The numbers that follow are not calculations or measurements: all are machine-learned estimates of what the specified method would give. Some random noise has been added.

Here the binding energy (separated minus paired, all defects neutral) for an interstitial Ti atom immediately neighbouring one B atom in an interstitial position in orthorhombic Si2N2O is given by estimated HSE06 as 2.9 eV.
Entry for SrTiO3 (I4/mcm) containing an interstitial H atom and the Re-on-Sr substitution as nearest neighbours: estimated HSE06 pair stabilization energy (energy saved by combining two neutral defects into a neutral complex) = 2.0 eV.
Estimated HSE06 binding energy for the nearest-neighbour pair of the Mg vacancy and Bi at a site normally held by O in rock-salt MgO (remark: all defects neutral): 4.63 eV.
Property: defect-pair binding energy; system: a single Hf atom replacing Sn directly beside the Br-on-O substitution in SnO2 (P42/mnm) (remark: all defects neutral); estimated HSE06 value: about 0.8 eV.
For the Na_Hf substitutional defect and an extra Ni atom between lattice sites on neighbouring sites in polar orthorhombic HfO2, the estimated HSE06 pair dissociation energy (energy needed to split the neutral pair into isolated neutral defects) is 6.5 eV.
As for the Nb_i defect with an interstitial vanadium atom as its nearest neighbour in quartz-type GeO2, the binding energy (energy released when two neutral defects form a neutral pair) with estimated HSE06 comes out at 1.1 eV.
In the estimated HSE06 description of Y2O3 with an extra Ti atom between lattice sites sitting right next to Pt at an interstitial site, the binding energy (neutral pair relative to its separate neutral parts, positive if bound) is 2.4 eV.
For a system consisting of an empty Sb lattice site in the first coordination shell of Ca at a site normally held by Ga in zinc-blende GaSb, the estimated HSE06 pair stabilization energy (energy saved by combining two neutral defects into a neutral complex) is 2.2 eV.
For α-Al2O3 with one S atom in place of a host O atom sitting right next to In at a site normally held by Al (remark: all defects neutral), estimated HSE06 gives the defect-pair binding energy as 0.9 eV.
Note on an interstitial Ni atom adjacent to the Te_O substitutional defect in wurtzite BeO: complex binding energy (sum of the two neutral formation energies minus that of the neutral pair) with estimated HSE06 is 1.1 eV.
Applied to a vacancy on the O sublattice in HfSiO4 after capturing an extra Pd atom between lattice sites, estimated HSE06 gives the defect-pair binding energy (all species neutral, positive for attraction) as 4.5 eV.
The estimated HSE06 pair dissociation energy (energy needed to split the neutral pair into isolated neutral defects) for the 1NN complex of interstitial Mo with Si substituting for O in monoclinic ZrO2 is about 2.4 eV.
Estimated HSE06 puts the defect binding energy (pair and separate parts all uncharged, positive means bound) for an interstitial Cr atom and Ta at a site normally held by Si in adjacent positions in the 4H-SiC lattice at about 0.9 eV.
Density functional theory with estimated HSE06 puts the pair binding energy (energy of the isolated neutral defects minus that of the neutral pair) for a single Ga atom replacing Zn with Pt on the Zn sublattice as its nearest neighbour in ZnO at 1.1 eV.
System: a complex of Bi substituting for O and a single Pt interstitial at nearest-neighbour separation in HfSiO4 (I41/amd); functional: estimated HSE06; pair binding energy (energy of the isolated neutral defects minus that of the neutral pair): 5.6 eV.
